# Output of a DFT surrogate

Formula  Symmetry  System  Method  Remark  Result
Co₂PtCa  #225  (331) face  ML-DFT (r2SCAN)  -  work function 3.02 eV
CuGaO₂  #166  gallium on the copper site (GaCu)  ML-r2SCAN with HSE06 band edges  further charges may be stable  transition level above valence band (+1/0) 1.19 eV
Hf₄Ti₆Ga₅Se₄S₆  #166  -  ML-r2SCAN+rVV10  -  formation energy -1.25 eV/atom
BaLaAlHgO₆  #19  -  ML-r2SCAN+U and HSE06  -  static dielectric constant 16.0
Sc₁₄Nb₃C₈S₃N₆  #9  neutral scandium vacancy (VSc), Sc-rich limit  ML-DFT (r2SCAN)  -  formation energy 5.08 eV
Y3GaN4  Cm  N on Ga's site  ML-DD-RSH-CAM  further charges may be stable  transition level above valence band (+1/0) 1.45 eV
InAlAs (In content 12.5%)/Cd₀.₃₁₂₅Mg₀.₆₈₇₅S₀.₃₁₂₅Se₀.₆₈₇₅ heterojunction, pseudomorphic on GaAs(110)  -  -  ML-HSE06 + SOC  this method failed a lab check  hole barrier from the first layer into the second 1.24 eV
monolayer phosphorene on Pt(100)  -  -  ML-r2SCAN+rVV10  -  unrelaxed work of separation 3.55 J/m²
Ba₃HfF₁₀  #63  substitutional potassium on the barium site (KBa)  ML-hybrid DFT (HSE06)  further charges may be stable  transition level above valence band (0/-1) 1.25 eV
I4/mmm VNi3(112) on P-3m1 BaMg2Sb2(0001)  -  -  ML-r2SCAN+rVV10  this method failed a lab check  work of separation 2.00 J/m²
Ba0.5Sr0.5HfO3/SrSnO3 on LaGa0.25Sc0.75O3(001)  -  -  an ML model of a dielectric-dependent hybrid + SOC  this method failed a lab check  hole barrier from the first layer into the second 0.23 eV
Cr impurity in Ru at T = 900 K  -  -  ML-DFT (r2SCAN)  -  free energy of segregation to grain boundaries -0.18 eV
Sc₂BeSiTeO₉  #2  for T = 300 K  ML-DFT (r2SCAN)  -  isotopically pure lattice thermal conductivity 9.6 W/(m K)
Mg₄CoGa₇Ti₄As₁₆  #82  -  ML-hybrid DFT (HSE06)  -  estimated band gap 0.57 eV
La₀.₅Bi₀.₅ScO₃/LaScO₃ heterojunction, pseudomorphic on Ca₀.₅Pb₀.₅SnO₃(001)  -  -  an ML model of a dielectric-dependent hybrid + SOC  this method failed a lab check  hole barrier from the first layer into the second 0.78 eV
amorphous Si–Y–Ti–O–N (20.8 at.% Si, 11.1 at.% Y, 3.9 at.% Ti, 60.3 at.% O and 3.9 at.% N)  -  -  ML-DFT (r2SCAN)  a learned potential made the glass  estimated gap with tail states 2.96 eV
Zr2Sb  P63/mmc  (10-10) surface  ML-DFT (r2SCAN)  -  surface energy 1.33 J/m2
P6̄2m TaN(101̄1)/Fm3̄m Yb(111) stack  -  -  ML-r2SCAN+rVV10  this method failed a lab check  work of separation 2.72 J/m²
Be₃Al₂P₄  #121  -  ML-r2SCANh  -  formation energy -0.51 eV/atom
LaY₂Co₄Ga₂  #12  -  ML-DFT (r2SCAN)  -  plasma frequency 2.48 eV
Ir₃Au deposited on HfSiO₄  -  -  ML-DFT (r2SCAN)  a learned potential made the glass; this method failed a lab check  effective work function 5.05 eV
amorphous GaAsTeSe (atomic ratio Ga:As:Te:Se = 7:43:14:36)  -  -  an ML model of a learned potential  -  density 4.66 g/cm³
AgMgMnF₆  #15  -  ML-hybrid DFT (HSE06)  -  estimated band gap 2.52 eV
Fm3̄m KBr(110)/P4mm BaTiO₃(210) stack  -  -  ML-r2SCAN+rVV10  this method failed a lab check  work of separation 0.73 J/m²
Pm-3m RbCaF3(100) on P42/mnm TiO2(110)  -  -  ML-r2SCAN+rVV10 with HSE06 band edges  -  valence offset (film less substrate) -2.46 eV
K/Al₀.₁₂₅Ga₀.₈₇₅As₀.₄₃₇₅P₀.₅₆₂₅ heterojunction, pseudomorphic on GaAs(001)  -  -  ML-HSE06 + SOC  this method failed a lab check  electron barrier from the first layer into the second 0.23 eV
Rb2NaNbSe4  Fddd  -  ML-r2SCAN+rVV10  -  estimated band gap 2.13 eV
Ho₂Au₂In  #127  (100) face  ML-DFT (r2SCAN)  -  surface energy 1.24 J/m2
LaAl4Cd  P-6m2  (0001) surface  ML-DFT (r2SCAN)  -  surface energy 0.87 J/m2
CaPd₉In₂  #123  -  ML-DFT (r2SCAN)  -  bulk modulus 141 GPa
C₄H₆FO₃Zn  #122  -  ML-r2SCAN+rVV10  -  hole mass 7.4 m_e
Cmcm Hf3AlN(001) on Fm-3m LiBr(110), fit 2  -  -  ML-r2SCAN+rVV10 with HSE06 band edges  this method failed a lab check  electron barrier 1.83 eV